Learned estimates of DFT results for materials that may not exist (not calculations):

[ML-r2SCAN+rVV10 with HSE06 band edges] C(0001) [P63/mmc]/MoS2(0001) [R3m] contact (remark: this method failed a lab check): electron barrier = 0.43 eV
[ML-HSE] Ba2GeO4 (space group P21/c), Te on Ge's site (remark: further charges may be stable): transition level above valence band (+1/0) = 3.00 eV
[ML-r²SCAN] Ni2Pt3Zn (space group P4/mmm, #123): estimated band gap = 0.00 eV
[ML-r²SCAN] ScFeRhSi3 (space group I4/mmm, #139): phonon-limited resistivity at 300 K = 52 μΩ cm
[ML-HSE] TbFeN4 (space group I41/amd, #141) (remark: 4f levels left out): estimated band gap = 0.00 eV
[ML-r²SCAN] crystalline W3VN4 deposited on a-Al2O3 (remark: a learned potential made the glass): unrelaxed work of separation = 1.19 J/m²
[ML-HSE] Ti3Sn7O20 (space group Cmmm, #65), Nb(Ti) (remark: further charges may be stable): transition level above valence band (+1/0) = 2.94 eV
[ML-r²SCAN] La9Ir (space group P-3m1): shear modulus = 14.7 GPa
[ML-r2SCAN+rVV10] Bi2Se3 monolayer contacted by PtTe: unrelaxed work of separation = 0.31 J/m²
[ML-r2SCAN+rVV10] Ba3As4O (space group P1): hole mass = 1.44 m_e
[ML-r2SCAN+rVV10] AcAgP2Se6 bilayer (remark: this method failed a lab check): work of separation = 0.264 J/m²
[ML-r²SCAN] Na3YIn2Te6 (space group P3m1): electronic permittivity = 7.93
[ML-r2SCAN+rVV10 with HSE06 band edges] BaTe2(100) [I4/mcm]/PtO2(0001) [P63/mmc]: valence offset (film less substrate) = 1.86 eV
[ML-r2SCAN+rVV10] P-3m1 Cs2PtC2(10-10) on Fm-3m Ar(100) (remark: this method failed a lab check): work of separation = 0.12 J/m²
[ML-DD-RSH-CAM] TlGa4SnSbO9 (space group P-1, #2), Ga(Sn) (remark: further charges may be stable): transition level above valence band (+1/0) = 2.24 eV
[ML-r²SCAN] glassy Hf42Ba7Se51 (remark: a learned potential made the glass): static dielectric constant = 17.5
[ML-r²SCAN] Sc7Co2Ni36P23 (space group P-6, #174), neutral Va(Ni), Ni-rich: defect formation energy = 0.19 eV
[an ML model of the study of a defect (r2SCAN, against HSE06's band edges)] AgBe2InSe4 (space group I-4, #82), Li(Be) (remark: further charges may be stable): defect's formation energy in mid-gap, under the growth that favours it = 0.06 eV
[ML-r2SCAN+rVV10] glassy 35Al2O3·33Nb2O5·32Ta2O5 (remark: a learned potential made the glass): formation energy = -3.00 eV/atom
[ML-r²SCAN] amorphous Co94B6 (remark: a learned potential made the glass): density = 8.75 g/cm³
[ML-r²SCAN] Y6Mg5Hf (space group Cmmm, #65): bulk modulus = 46.1 GPa
[ML-r2SCAN+U] MgTa3Mn4V3O20 (space group Cmme, #67), at 300 K: isotopically pure lattice thermal conductivity = 3.4 W/(m K)
[ML-r2SCAN with HSE06 band edges] CaCuSF (space group P4/nmm, #129), H(i) (remark: further charges may be stable): transition level above valence band (0/-1) = 1.53 eV
[ML-HSE06 + spin-orbit coupling] interface of Ga0.625Al0.375P with Al0.6875Ga0.3125As0.4375Sb0.5625 on InP(001) (remark: this method failed a lab check): electron barrier from the first layer into the second = 0.66 eV
[ML-rev-vdW-DF2] Sc2Te2S (space group R-3m): estimated band gap = 0.00 eV
[ML-r²SCAN] LaIrPdSb2 (space group Pnn2): bulk modulus = 117 GPa
[ML-r2SCAN with HSE06 band edges] zinc carbodiimide (ZnCN2) (space group I-42d, #122), Cu(Zn) (remark: further charges may be stable): transition level above valence band (0/-1) = 2.46 eV
[ML-r²SCAN] Hf7Zr3Be2O22 (space group Fmm2, #42), at 300 K: isotopically pure lattice thermal conductivity = 4.1 W/(m K)
[ML-GGA-PBEsol] Ti5Te2 (space group Cmcm, #63): bulk modulus = 107 GPa
[ML-r²SCAN] TaPt2Cu (space group Pmmn), (011) surface: surface energy = 2.15 J/m2
[ML-r2SCAN+rVV10] K2Na2TeS (space group P4mm, #99): mean electron mass = 0.28 m_e
[ML-r²SCAN] NdB2RhS6(0 1 0) surface (space group Pna21, #33), from the bulk band edges (remark: 4f levels left out): ionization energy = 6.34 eV